| crystal | symmetry | theory | r2SCAN electronic dielectric constant |
|---|---|---|---|
| tetragonal GeS2 | P42/mnm | ML-r2SCAN meta-GGA | 8.1 |